Machine-learning estimates, not calculations

formula  space group  case  functional  result
Si  Fd-3m  Ba on interstitial sites, q = +2, diamond-cubic  surrogate r2SCAN  hopping barrier for long-range diffusion 1.29 eV
GaN  P63mc  Co migration by the interstitial mechanism, wurtzite, charge +3  ML-predicted HSE06  hopping barrier for long-range diffusion 2.08 eV
bulk hexagonal BN  -  diffusing La interstitials, q = +3  estimated r2SCAN  migration barrier 0.82 eV
LaAlO3  R-3c  Ge migration by the interstitial mechanism, rhombohedral, charge +4  ML-predicted r2SCAN  activation energy for migration 1.78 eV
SiGe, ordered as zinc blende (the real alloy is random)  -  Y(i) in charge state +3  ML-HSE06  diffusion barrier 1.66 eV
orthorhombic Si2N2O  -  Pd_int in the +2 charge state  estimated r2SCAN  migration barrier 0.54 eV
SiC  F-43m  Cd hopping via vacancies, 3C, on Si's site, paired with a vacancy of Si, charge -2  ML-estimated HSE06  long-range migration barrier 4.47 eV
ZnTe  -  Al_i in charge state +3, zinc-blende  surrogate r2SCAN  migration barrier 1.13 eV
CdTe  F-43m  P(i) in the 0 charge state, zinc-blende  ML-HSE06  long-range migration barrier 0.56 eV
In2O3  Ia-3  Pt on interstitial sites carrying total charge 0, bixbyite  ML-r2SCAN  diffusion barrier 1.38 eV
rock-salt TiC  -  Ag_Ti–V_Ti pair  estimated r2SCAN  rate-limiting migration barrier 4.96 eV
Y2O3  Ia-3  interstitial As atoms in the +1 charge state, bixbyite  ML-r2SCAN  activation energy for migration 1.02 eV
Al2O3  C2/m  interstitial Co in the +2 charge state, θ-phase  ML-predicted r2SCAN  migration barrier 0.47 eV
ZnS  F-43m  interstitial Al in charge state +1, zinc-blende  surrogate r2SCAN  migration enthalpy 1.1 eV
HfSiO4  I41/amd  0 state of interstitial W, zircon-type  ML-r2SCAN  diffusion barrier 1.17 eV
NiSi  Pnma  indium hopping via vacancies, orthorhombic, on Si's site, paired with a vacancy of Si  ML-r2SCAN  diffusion barrier 1.96 eV